CaMgTl$_4$Pb$_2$Cl$_{12}$ (C2/m, monoclinic) / ML-r2SCAN + SOC / r2SCAN E$_g$ w/ SOC 3.15 eV
ZnAu$_2$F$_{12}$ (P$\bar{4}$m2, tetragonal) / ML-r2SCAN + SOC / r2SCAN E$_g$ w/ SOC 1.95 eV
Sc$_2$AlF$_9$ (P$\bar{3}$m1, trigonal) / ML-r2SCAN + SOC / r2SCAN E$_g$ w/ SOC 7.18 eV
Cd$_3$Si$_2$As$_2$Te$_4$ (I$\bar{4}$2d, tetragonal) / ML-r2SCAN + SOC / r2SCAN E$_g$ w/ SOC 0.98 eV
AgScP$_2$O$_7$ (C2, monoclinic) / ML-r2SCAN + SOC / r2SCAN E$_g$ w/ SOC 3.52 eV
ScHoBr$_6$ (Pmmn, orthorhombic) / ML-r2SCAN + SOC (remark: 4f levels left out) / r2SCAN E$_g$ w/ SOC 3.04 eV
RbTbSnO$_4$ (R3, rhombohedral) / ML-r2SCAN + SOC (remark: 4f levels left out) / r2SCAN E$_g$ w/ SOC 3.46 eV
Ra2Na2CdBr4Cl4 (P21) / ML-r2SCAN + SOC / r2SCAN E$_g$ w/ SOC 3.88 eV
BiY$_2$GaS$_6$ (C2/c, monoclinic) / ML-r2SCAN + SOC / r2SCAN E$_g$ w/ SOC 1.82 eV
Rb$_4$BeSn$_6$As$_6$P$_4$ (R$\bar{3}$, rhombohedral) / ML-r2SCAN + SOC / r2SCAN E$_g$ w/ SOC 1.02 eV
GaAgSeS (R-3m) / ML-r2SCAN + SOC / r2SCAN E$_g$ w/ SOC 0.49 eV
Li$_7$Al$_7$Co$_{14}$SiO$_{30}$ (P4/nmm, tetragonal) / ML-r2SCAN + SOC / r2SCAN E$_g$ w/ SOC 0.98 eV
Ge$_8$H$_{17}$N$_5$O$_2$ (P$\bar{1}$, triclinic) / ML-r2SCAN + SOC / r2SCAN E$_g$ w/ SOC 3.22 eV
ScAgSeS (P21) / ML-r2SCAN + SOC / r2SCAN E$_g$ w/ SOC 1.06 eV
Li$_5$Y$_5$Te$_2$Se$_5$S$_3$ (Cm, monoclinic) / ML-r2SCAN + SOC / r2SCAN E$_g$ w/ SOC 1.46 eV
C14H13Cl2NO2S (P-1) / ML-r2SCAN + SOC / r2SCAN E$_g$ w/ SOC 3.69 eV
Na$_2$SrV$_4$O$_{12}$ (P4/nbm, tetragonal) / ML-r2SCAN + SOC / r2SCAN E$_g$ w/ SOC 3.33 eV
K$_2$Na$_3$V$_5$Ag$_{10}$O$_{20}$ (R3m, rhombohedral) / ML-r2SCAN + SOC / r2SCAN E$_g$ w/ SOC 1.57 eV
CsAlF4 (P21/c) / ML-r2SCAN + SOC / r2SCAN E$_g$ w/ SOC 7.97 eV
Tl4AtBr3 (Cmmm) / ML-r2SCAN + SOC / r2SCAN E$_g$ w/ SOC 1.51 eV
Na$_2$Mo$_3$O$_8$(TeO$_3$)$_2$ (C2/m, monoclinic) / ML-r2SCAN + SOC / r2SCAN E$_g$ w/ SOC 2.80 eV
Mg$_2$RuPtO$_6$ (R3c, rhombohedral) / ML-r2SCAN + SOC / r2SCAN E$_g$ w/ SOC 0.38 eV
LaSeBr (Pnma, orthorhombic) / ML-r2SCAN + SOC / r2SCAN E$_g$ w/ SOC 2.04 eV
C$_{14}$H$_{14}$CdBr$_2$Rh$_2$O (P$\bar{1}$, triclinic) / ML-r2SCAN + SOC / r2SCAN E$_g$ w/ SOC 2.00 eV
Rb$_5$HCl$_4$ (Immm, orthorhombic) / ML-r2SCAN + SOC / r2SCAN E$_g$ w/ SOC 3.91 eV
SrYAgSe$_3$ (P2$_1$/m, monoclinic) / ML-r2SCAN + SOC / r2SCAN E$_g$ w/ SOC 1.22 eV
B$_{15}$H$_{11}$NOCl$_2$ (P$\bar{1}$, triclinic) / ML-r2SCAN + SOC / r2SCAN E$_g$ w/ SOC 4.00 eV
K3NaScAg2Sb2As (P-3m1) / ML-r2SCAN + SOC / r2SCAN E$_g$ w/ SOC 0.65 eV
Cs$_2$MgB$_9$O$_9$ (P$\bar{1}$, triclinic) / ML-r2SCAN + SOC / r2SCAN E$_g$ w/ SOC 2.61 eV
C$_7$H$_6$N$_4$S (P$\bar{1}$, triclinic) / ML-r2SCAN + SOC / r2SCAN E$_g$ w/ SOC 2.49 eV
Sr2YInSe5 (Cmc21) / ML-r2SCAN + SOC / r2SCAN E$_g$ w/ SOC 1.65 eV
Pr4Zr2Cd4Bi2O19 (P-1) / ML-r2SCAN + SOC (remark: 4f levels left out) / r2SCAN E$_g$ w/ SOC 1.73 eV